Task: estimate the ML-r2SCAN and HSE06 result for tetragonal ZnPdF$_{4}$ in I-4, #82.
Answer: static dielectric constant κ 5.1

Q: What does ML-r2SCAN give for tetragonal MgHgSi$_{2}$As$_{4}$ in I-4, #82?
A: The static dielectric constant κ is 15.

Task: estimate the ML-r2SCAN and HSE06 result for triclinic Na$_{2}$Sr$_{3}$Si$_{4}$O$_{12}$ in P-1, #2.
Answer: static dielectric constant κ 8

Q: What does ML-r2SCAN give for monoclinic K$_{9}$Ge$_{8}$Pb$_{3}$Se$_{24}$ in P2$_{1}$/c, #14?
A: The static dielectric constant κ is 12.